These calculated values have been blurred a little, so none is exact

Crystal, Case, Theory, Binding energy of the pair in charge state -2 [eV]
3C-SiC, Al on Si's site next to B on C's site, approximate HSE06, -0.78